LaScO3(001) (orthorhombic perovskite structure) with an Au(111) overlayer | ML-r2SCAN+rVV10 (remark: this method failed a lab check) | separation work: 0.90 J m⁻²
Ta-ended Ta2N(10−11) (ε-Fe2N structure) with a Co(0001) overlayer | ML-r2SCAN+rVV10 (remark: this method failed a lab check) | separation work: 4.69 J m⁻²
Ba(110) on MgO(001) (rock salt structure) | ML-r2SCAN+rVV10 (remark: this method failed a lab check) | separation work: 0.35 J m⁻²
Nb(110) on Hf-ended HfB2(0001) (aluminium diboride structure) | ML-r2SCAN+rVV10 (remark: this method failed a lab check) | separation work: 4.55 J m⁻²
Ni(111) on BaF2(110) (fluorite structure) | ML-r2SCAN+rVV10 (remark: this method failed a lab check) | separation work: 0.48 J m⁻²
BiOCl(001) (matlockite structure) with a CuZn(110) overlayer | ML-r2SCAN+rVV10 (remark: this method failed a lab check) | separation work: 0.34 J m⁻²
NbO(110) (niobium monoxide structure) with a NiAl(110) overlayer | ML-r2SCAN+rVV10 (remark: this method failed a lab check) | separation work: 2.73 J m⁻²
SrO(001) (rock salt structure) with a Ti(0001) overlayer | ML-r2SCAN+rVV10 (remark: this method failed a lab check) | separation work: 1.41 J m⁻²
La(001) on Mo2N(101) (anti-anatase structure) | ML-r2SCAN+rVV10 (remark: this method failed a lab check) | separation work: 3.10 J m⁻²
Nb2C(01−11) (anti-CdI2 structure) with a RuAl(110) overlayer | ML-r2SCAN+rVV10 (remark: this method failed a lab check) | separation work: 4.10 J m⁻²
Zr(0001) on SrO(001) (rock salt structure) | ML-r2SCAN+rVV10 (remark: this method failed a lab check) | separation work: 1.27 J m⁻²
Cd(0001) on LaGaO3(010) (orthorhombic perovskite structure) | ML-r2SCAN+rVV10 (remark: this method failed a lab check) | separation work: 1.59 J m⁻²